Surrogate-model predictions

Pmn21 Ag3PS4(010) on Fm-3m K2O(111) by ML-r²SCAN+rVV10 -> work of separation 0.38 J/m²
TaN (11-20) [P-62m]/hexagonal LaZn5 (0001) by ML-r²SCAN+rVV10 -> work of separation 2.3 J/m²
P42/mnm CrO2(100) on I4/mmm SnF4(001) by ML-r²SCAN+rVV10 (remark: this method failed a lab check: work of separation) -> work of separation 0.8 J/m²
orthorhombic ZnSiN2 (120)/monoclinic In2Si2O7 (010) by ML-r²SCAN+rVV10 -> work of separation 1.68 J/m²
cubic PdGa (110)/cubic YMg (110) by ML-r²SCAN+rVV10 -> work of separation 2.91 J/m²
cubic ZrB12 (110)/cubic LaRu2 (110) by ML-r²SCAN+rVV10 -> work of separation 4.86 J/m²
tetragonal Ni2B (110)/cubic Ac (111) by ML-r²SCAN+rVV10 -> work of separation 4.14 J/m²
P4/mmm K2PdCl4(001) on I-42m Zr3GeO8(001) by ML-r²SCAN+rVV10 -> work of separation 0.25 J/m²
Fm-3m YB12(100) on Fm-3m Cu(111) by ML-r²SCAN+rVV10 -> work of separation 2.98 J/m²
tetragonal Na2HgO2 (001)/orthorhombic RuAl2 (111) by ML-r²SCAN+rVV10 -> work of separation 1.6 J/m²
Pm-3m Sc3InN(110) on Fm-3m DyH2(111) by ML-r²SCAN+rVV10 -> work of separation 1.43 J/m²
Pnma GdGaO3(001) on P21/c Sr2B2O5(001) by ML-r²SCAN+rVV10 -> work of separation 1.77 J/m²
Sn (100)/RhSi (110) interface by ML-r²SCAN+rVV10 (remark: this method has passed no lab check, and failed one on pairs that react) -> work of separation 1.52 J/m²
rhombohedral Bi (0001)/tetragonal V3S (110) by ML-r²SCAN+rVV10 -> work of separation 1.17 J/m²
cubic CaS (100)/tetragonal Ga2AsP (001) [zincblende (100)] by ML-r²SCAN+rVV10 -> work of separation 0.84 J/m²
cubic Cu (110)/cubic Li (110) by ML-r²SCAN+rVV10 -> work of separation 2.2 J/m²
cubic LiGa (110)/cubic Gd2Sn2O7 (110) by ML-r²SCAN+rVV10 (remark: this method failed a lab check: work of separation) -> work of separation 1.36 J/m²
cubic Y2C3 (100)/cubic FeRh (100) by ML-r²SCAN+rVV10 -> work of separation 2.55 J/m²
rhombohedral CsGeI3 (11-20)/cubic Na2Se (110) by ML-r²SCAN+rVV10 -> work of separation 0.38 J/m²
Mo (110)/IrO2 (101) interface by ML-r²SCAN+rVV10 (remark: this method has passed no lab check, and failed one on pairs that react) -> work of separation 4.95 J/m²
P63/mmc Ti2InN(0001) on I41/amd Sn(101) by ML-r²SCAN+rVV10 -> work of separation 3.39 J/m²
cubic SiGe (110)/hexagonal Si3N4 (10-10) by ML-r²SCAN+rVV10 -> work of separation 2.16 J/m²
Fm-3m NiSi2(111) on P-3m1 Ge2Sb2Te5(0001) by ML-r²SCAN+rVV10 (remark: this method failed a lab check: work of separation) -> work of separation 0.48 J/m²
orthorhombic Y3Ge5 (001)/trigonal Sc2C (0001) by ML-r²SCAN+rVV10 -> work of separation 2.8 J/m²